compound	functional	remark	unrelaxed work of adhesion [J/m²]
crystalline NiW in contact with HfO₂, with 4.5 interfacial O atoms per nm²	ML-r²SCAN	a learned potential made the glass	2.95
crystalline Si in contact with Al₂O₃	ML-r²SCAN	a learned potential made the glass	1.94
In₃Re in contact with ZrO₂	ML-r²SCAN	a learned potential made the glass	0.51
CdPb in contact with HfSiO₄	ML-r²SCAN	a learned potential made the glass	0.19